Rough figures, taken from calculations and perturbed at random

- alpha-quartz SiO2 in P3221, interstitial F: approximate DFT-HSE06 (remark: F_i can rearrange into a lower defect) acceptor ionization energy (0/−) 1.75 eV
- GaAs, N–H complex (N_As–Hᵢ): approximate DFT-HSE06 binding energy of the complex for N_As⁰ + Hᵢ⁺ + e⁻ -> (N_As–Hᵢ)⁰ (isolated defects minus complex) 1.63 eV
- hexagonal BN, Be–Si complex (Be_B–Si_B): approximate DFT-HSE06 trap level E_t − E_v (+/0) 0.26 eV
- corundum (Al₂O₃), Ca–N complex (Ca_Al–N_O): approximate DFT-HSE06 binding energy of the complex for Ca_Al⁻ + N_O⁻ -> (Ca_Al–N_O)²⁻ (isolated defects minus complex) -0.69 eV
- AlN, C–S complex (C_N–S_N): approximate DFT-HSE06 (remark: at or just beyond a band edge in HSE06) acceptor ionization energy (0/−) 5.35 eV
- GaP, Mg–vacancy complex (Mg_Ga–V_P): approximate DFT-HSE06 (remark: v_P can rearrange into a lower defect) binding energy of the complex for neutral defects (isolated defects minus complex) 2.91 eV
- HfO2 in Pca21, N on O's site next to interstitial H: approximate DFT-HSE06 trap level E_t − E_v (2+/0) 1.74 eV
- Ge, vacancy–H complex (V_Ge–Hᵢ): approximate DFT-HSE06 acceptor ionization energy (0/−) 0.14 eV
- hexagonal La2O3 in P-3m1, F on O's site next to Hf on La's site: approximate DFT-HSE06 trap level E_t − E_v (−/2−) 5.89 eV
- Sc₂O₃ in Ia3̄, cubic, Sc-vacancy-assisted migration of Sc-site Zr, bixbyite, -2 charge state: approximate DFT-r2SCAN 3D migration barrier 3.05 eV
- C in Fd-3m, interstitial C next to interstitial C: approximate DFT-HSE06 binding energy of the complex for Cᵢ⁰ + Cᵢ⁺ -> (Cᵢ–Cᵢ)⁺ (isolated defects minus complex) 6.41 eV
- zinc-blende CdTe in F-43m, Na on Cd's site next to a vacancy of Cd: approximate DFT-HSE06 binding energy of the complex for Na_Cd⁻ + V_Cd⁰ -> (Na_Cd–V_Cd)⁻ (isolated defects minus complex) 0.29 eV
- 4H-SiC in P6₃mc, hexagonal, Ga–Si complex (Ga_Si–Si_C): approximate DFT-HSE06 (remark: Ga_Si–Si_C(+5) can rearrange into a lower defect; Ga_Si–Si_C(+5) may not be converged; Ga_Si–Si_C(+1) can rearrange into a lower defect; Ga_Si–Si_C can rearrange into a lower defect) trap level E_t − E_v (5+/+) 0.4 eV
- Ga₂O₃ in C2/m, monoclinic, O-vacancy-assisted migration of O-site S, β-phase, neutral: approximate DFT-r2SCAN E_m along [0 1 0] 3.36 eV
- AlAs, Te–vacancy complex (Te_As–V_As): approximate DFT-HSE06 (remark: Te_As–v_As can rearrange into a lower defect) trap level E_t − E_v (2+/0) 0.77 eV
- HfZrO₄ in Pc, monoclinic, Sr–vacancy complex (Sr_Hf–V_O), alloy in an ordered configuration: approximate DFT-HSE06 (remark: the host may rearrange around Sr_Hf–v_O(+2)) trap level E_t − E_v (2+/0) 0.73 eV
- GaN, C–Ga complex (C_N–Gaᵢ): approximate DFT-HSE06 trap level E_t − E_v (2+/0) 2.71 eV
- bixbyite In₂O₃, Zn–F complex (Zn_In–Fᵢ): approximate DFT-HSE06 (remark: Zn_In–F_i can rearrange into a lower defect) trap level E_t − E_v (−/2−) 1.77 eV
- Si₂N₂O in Cmc2₁, orthorhombic, N–vacancy complex (N_O–V_O): approximate DFT-HSE06 binding energy of the complex for N_O⁰ + V_O⁺ -> (N_O–V_O)⁺ (isolated defects minus complex) 0.91 eV